Within ML-r²SCAN with HSE06 band edges, a ScRu contact on 3C-SiC(001) (remark: this method failed a lab check) is found to have an electron Schottky barrier of 0.39 eV.